ML estimates for materials that may not exist.

## trigonal Ga$_{3}$GeAsTeSe$_{2}$ in P3m1, No. 156
ML-DD-r2SCANH with spin-orbit coupling results
predicted bandgap: 1.06 eV

## NbN(100) (Fm-3m) on top of NiSi(011) (Pnma)
ML-r2SCAN+rVV10 results
remark: this method failed a lab check
work of separation W$_{sep}$: 2.05 J m-2

## amorphous Zr59Bi27Ti14 oxide
ML-r2SCAN+rVV10 results
remark: a learned potential made the glass
Young's modulus: 103 GPa

## K3ReH8 in P-421m, H vacancy
ML-r2SCAN with HSE06 band edges results
remark: further charges may be stable
transition level ε(+1/0) measured from the VBM: 1.66 eV

## crystalline Zr$_{3}$Tl in contact with amorphous ZrO$_{2}$, with 2 interfacial O atoms per nm²
ML-r2SCAN results
remark: a learned potential made the glass; this method failed a lab check
EWF: 3.55 eV

## tetragonal AuPt$_{9}$V$_{2}$ in P4/mmm, No. 123
ML-r2SCAN results
enthalpy of formation: -0.36 eV atom⁻¹

## K3TiO3(NH2) in P-1
ML-r2SCAN results
predicted bandgap: 4.24 eV

## (21-30) hexagonal TlSc$_{2}$C surface in P6$_{3}$/mmc, No. 194
ML-r2SCAN results
E$_{surf}$: 1.36 J m-2

## crystalline W$_{3}$Ir in contact with amorphous Al$_{2}$O$_{3}$
ML-r2SCAN results
remark: a learned potential made the glass
ideal work of separation with unrelaxed surfaces: 2.58 J m-2

## amorphous Mn64Al36 oxide
ML-r2SCAN+rVV10 results
remark: a learned potential made the glass
mass density: 3.90 g/cc

## (101) monoclinic FeO$_{2}$ surface in P2$_{1}$/c, No. 14
ML-r2SCAN results
ionization potential (IP): 6.96 eV

## a-Mg$_{16}$Ge$_{6}$As$_{8}$Te$_{50}$S$_{20}$ (at.%)
an ML model of a learned potential results
mass density: 4.62 g/cc

## (114) tetragonal Zr$_{4}$GePd$_{7}$Rh$_{2}$ surface in P4mm, No. 99
ML-r2SCAN results
WF: 4.38 eV

## CdGeAs2 in I-42d, Sn on As's site
ML-HSE06 results
remark: further charges may be stable
transition level ε(0/-1) measured from the VBM: 0.27 eV

## rhombohedral DyCsO$_{2}$ in R-3m, No. 166, V$_{\mathrm{O}}$
ML-DD-RSH-CAM results
remark: further charges may be stable; 4f levels left out
transition level ε(+1/0) measured from the VBM: 5.05 eV

## a-SnO$_{2}$-In$_{2}$O$_{3}$ (molar ratio 78.8:21.2)
ML-r2SCAN+rVV10 results
remark: a learned potential made the glass
Young's modulus: 122 GPa

## PdAg2S in Cmcm, (130) surface
ML-r2SCAN results
WF: 4.53 eV

## a-Hf$_{0.37}$Al$_{0.32}$Ti$_{0.31}$O$_{1.71}$N$_{0.09}$
ML-r2SCAN+rVV10 results
remark: a learned potential made the glass
Young's modulus: 147 GPa

## TaV2 on CdS(10-10)
ML-r2SCAN with HSE06 band edges results
remark: this method failed a lab check
φ$_{Bn}$: 0.12 eV

## tetragonal Ga$_{2}$HgS$_{4}$ in I-4, No. 82
ML-HSE06 results
predicted bandgap: 2.68 eV

## monoclinic TaHfYO$_{6}$ in Cm, No. 8
ML-r2SCANh results
remark: without LO-TO splitting
maximum zone-center phonon frequency (no LO-TO splitting): 826 cm-1

## orthorhombic Ba$_{3}$Sr$_{3}$Si$_{3}$SnS$_{13}$ in Cmce, No. 64
ML-GW (G0W0@HSE06) results
predicted bandgap: 4.00 eV

## Au(110)–single-layer ZrSe$_{3}$ interface
ML-r2SCAN+rVV10 with HSE06 band edges results
remark: this method failed a lab check
φ$_{Bn}$: 0.31 eV

## a-Ta$_{2}$O$_{5}$–SiO$_{2}$ (36.1 mol% Ta$_{2}$O$_{5}$, 63.9 mol% SiO$_{2}$)
ML-r2SCAN results
remark: a learned potential made the glass
predicted band gap including tail states: 3.95 eV